Machine-learning estimates, not calculations

When a nearest-neighbor Li_i–Cr_i pair in ferroelectric orthorhombic HfO2 is calculated with estimated HSE06 (remark: shallow levels aren't counted), the (3+/4+) thermodynamic transition level above the valence band edge is 1.92 eV.
We ran estimated HSE06 on S on O's site next to a vacancy of Al in α-Al2O3 [R-3c] (remark: shallow levels aren't counted) and found that its (3-/-) thermodynamic transition level above the valence band edge is 3.42 eV.